Calculated results with some random noise added

approximate HSE06 predicts that substitutional S on the O site paired with a vacant Si site at nearest-neighbour distance in α-quartz SiO2 has a thermodynamic 0/-2 level above the valence band of 5.77 eV. approximate HSE06 gives Li on Ga's site next to Sc on Ga's site in wurtzite GaN a 0/-1 ionization level above the VBM of 0.44 eV. approximate HSE06 gives Fe at a site normally held by Ga as a nearest neighbour of N substituting for O in β-Ga2O3 in C2/m (remark: the host may rearrange around Fe_Ga–N_O(+5); Fe_Ga–N_O(+5) may not be converged; the host may rearrange around Fe_Ga–N_O(+4); Fe_Ga–N_O(+4) may not be converged) a +5/+4 charge-state transition energy above the VBM of 0.71 eV. approximate HSE06 gives Mg on Hf's site next to Sn on Hf's site in monoclinic HfO2 a 0/-2 charge-state transition energy above the VBM of 1.26 eV.